formula & symmetry & theory & birefringence \\
\hline
Tl$_2$B$_4$O$_7$ & C2/c, no. 15 & ML-r²SCAN, of the electrons alone, at long wavelengths & 0.078 \\
PbSb$_2$F$_{12}$ & P-1, no. 2 & ML-r²SCAN+U+rVV10 and HSE06 & 0.019 \\
ZnMgS2 & I-42d & ML-DFT (r2SCAN) & 0.010 \\
PH$_4$Ni(HCO$_2$)Cl$_2$ & C2/c, no. 15 & ML-r²SCAN+U+rVV10 and HSE06 & 0.103 \\
AsYS$_3$ & R3c, no. 161 & ML-DFT (r2SCAN) & 0.094 \\
Ba2HgTeO6 & I4/mmm & ML-HSE06, on the structure from r²SCAN+U, of the electrons alone, at long wavelengths & 0.036 \\
BaF$_2$O$_4$ & Cmcm, no. 63 & ML-hybrid DFT (HSE06) & 0.256 \\
Hf2TiN4 & Fd-3m & ML-r²SCAN, of the electrons alone, at long wavelengths & 0.006 \\
In$_2$BaO$_4$ & Pnma, no. 62 & ML-PBE0, of the electrons alone, at long wavelengths & 0.039 \\
Zn$_3$Ti$_{20}$MgO$_{44}$ & Fd-3m, no. 227 & ML-DFT (r2SCAN) & 0.026 \\
LiCl & Fm-3m, no. 225 & ML-DFT (r2SCAN) & 0.000 \\
Ca$_2$O$_3$ & Fdd2, no. 43 & ML-DFT (r2SCAN) & 0.075 \\
Sc$_2$Rb$_3$Br$_9$ & R-3c, no. 167 & ML-r²SCAN and r²SCAN+rVV10 & 0.026 \\
Zn$_2$HfO$_6$ & R3, no. 146 & ML-hybrid DFT (HSE06) & 0.048 \\
BiAgLa$_4$S$_8$ & R3m, no. 160 & ML-r²SCAN and r²SCAN+rVV10 & 0.035 \\
AgLiSe & P4/mmm, no. 123 & ML-hybrid DFT (HSE06) & 0.040 \\
SrSi$_2$O$_5$ & Cmmm, no. 65 & ML-r²SCAN, of the electrons alone, at long wavelengths & 0.037 \\
Sr10Sb6PdO26 & P42nm & ML-DFT (r2SCAN) & 0.044 \\
IrRb$_2$F$_6$ & P-3m1, no. 164 & ML-r²SCAN and HSE06 & 0.036 \\
Tl$_3$NaCs$_2$F$_{12}$ & R-3m, no. 166 & ML-DFT (r2SCAN) & 0.047 \\
Y$_2$O$_2$Se & I4/mmm, no. 139 & ML-DFT (r2SCAN) & 0.227 \\
Ga7AlAs8 & F-43m & ML-r²SCAN and r²SCAN+rVV10 & 0.002 \\
Cs3ZnCl5 & I4/mcm & ML-r²SCAN and r²SCAN+rVV10 & 0.006 \\
CdMo$_2$GeS$_4$ & Pmn2$_1$, no. 31 & ML-DFT (r2SCAN) & 0.654 \\
ZnNdAsO & P4/nmm, no. 129 & ML-DFT (r2SCAN) & 0.430 \\
Eu$_2$CF$_2$ & P-3m1, no. 164 & ML-r²SCAN and HSE06 & 0.579 \\
AgTl$_6$IBr$_2$O$_5$ & Pbca, no. 61 & ML-r²SCAN, of the electrons alone, at long wavelengths & 0.057 \\
Ca$_7$GeMo$_8$O$_{32}$ & P1, no. 1 & ML-DFT (r2SCAN) & 0.057 \\
WNb$_{12}$O$_{33}$ & C2, no. 5 & ML-DFT (r2SCAN) & 0.084 \\
TiMg$_2$SiN$_4$ & Pmn2$_1$, no. 31 & ML-hybrid DFT (HSE06) & 0.151 \\
AlBiAg$_2$S$_4$ & Pmn2$_1$, no. 31 & ML-hybrid DFT (HSE06) & 0.291 \\
Mg$_5$P$_3$O$_{12}$F & P6$_3$/m, no. 176 & ML-DFT (r2SCAN) & 0.009 \\